Surrogate-model predictions (not simulated directly):

| Compound | Method | Remark | Result |
|---|---|---|---|
| AsSbS glass (atomic ratio As:Sb:S = 20:31:49) | ML-r2SCAN+D3 | a learned potential made the glass | predicted band gap excluding tail states 1.67 eV |
| Sr–Si–Ta–O glass (23.9 at.% Sr, 11.7 at.% Si, 4.9 at.% Ta and 59.5 at.% O) | ML-DFT-r2SCAN | a learned potential made the glass | predicted energy gap including band tails 4.02 eV |
| Ge–Y–O–N glass (26.3 at.% Ge, 11.8 at.% Y, 45.2 at.% O and 16.7 at.% N) | ML-DFT-r2SCAN | a learned potential made the glass | predicted energy gap including band tails 3.02 eV |
| SbTeSe glass (atomic ratio Sb:Te:Se = 33:48:19) | ML-DFT-HSE06 | a learned potential made the glass | predicted band gap excluding tail states 1.33 eV |
| Si–Al–Sr–Sc–O glass (15 at.% Si, 8.8 at.% Al, 7.3 at.% Sr, 7.3 at.% Sc and 61.5 at.% O) | ML-DFT-r2SCAN | a learned potential made the glass | predicted energy gap including band tails 4.41 eV |
| amorphous Ge62Sc38 oxide | ML-DFT-r2SCAN | a learned potential made the glass | predicted energy gap including band tails 3.76 eV |
| SiTeS glass (atomic ratio Si:Te:S = 16:5:79) | ML-r2SCAN+D3 | a learned potential made the glass | predicted band gap excluding tail states 2.23 eV |
| GeTeSe glass (atomic ratio Ge:Te:Se = 32:7:61) | ML-DFT-HSE06 | a learned potential made the glass | predicted band gap excluding tail states 2.09 eV |
| AsSbTeSe glass (atomic ratio As:Sb:Te:Se = 30:32:18:20) | ML-DFT-HSE06 | a learned potential made the glass | predicted band gap excluding tail states 1.42 eV |
| amorphous Y40Ta33Si27 oxynitride with 29% N | ML-DFT-r2SCAN | a learned potential made the glass | predicted energy gap including band tails 2.99 eV |
| GaSiTeSe glass (atomic ratio Ga:Si:Te:Se = 12:18:11:59) | ML-r2SCAN+D3 | a learned potential made the glass | predicted band gap excluding tail states 1.66 eV |
| amorphous S36Ga13Te30Se21 | ML-r2SCAN+D3 | a learned potential made the glass | predicted band gap excluding tail states 1.07 eV |
| Al–Mg–O glass (26.8 at.% Al, 16.5 at.% Mg and 56.7 at.% O) | ML-DFT-HSE06 | a learned potential made the glass | predicted energy gap including band tails 4.83 eV |
| TeS glass (atomic ratio Te:S = 15:85) | ML-DFT-HSE06 | a learned potential made the glass | predicted band gap excluding tail states 2.44 eV |
| Mg–Si–O–N glass (29.2 at.% Mg, 17.1 at.% Si, 34.4 at.% O and 19.3 at.% N) | ML-DFT-r2SCAN | a learned potential made the glass | predicted energy gap including band tails 2.93 eV |
| Si–La–Mg–O–N glass (29.2 at.% Si, 7.3 at.% La, 1.9 at.% Mg, 42.5 at.% O and 19.1 at.% N) | ML-DFT-r2SCAN | a learned potential made the glass | predicted energy gap including band tails 3.38 eV |